Estimated by a model fitted to DFT

{"compound": "beta-Si3N4", "system": "Hf occupying one Si site in the first coordination shell of P on the Si sublattice", "method": "ML-estimated HSE06", "binding energy (positive if they attract) (between neutral defects) [eV]": 0.95}
{"compound": "zinc-blende InP", "system": "Zn_In-C_i pair", "method": "ML-estimated HSE06", "neutral complex dissociation energy [eV]": 1.55}
{"compound": "wurtzite ZnO", "system": "Zn_O substitutional defect with a single Zn interstitial as its nearest neighbour", "method": "surrogate HSE06", "energy released by the reaction Zn_O(0) + Zn_i(+2) → Zn_O–Zn_i(+2) [eV]": 1.07}
{"compound": "zinc-blende AlAs", "system": "first-neighbour pair formed by Mg on the Al sublattice and a single Si atom replacing Al", "method": "ML-predicted HSE06", "binding energy (positive if they attract) (Mg_Al(-1) + Si_Al(+1) → Mg_Al–Si_Al(0)) [eV]": 0.4}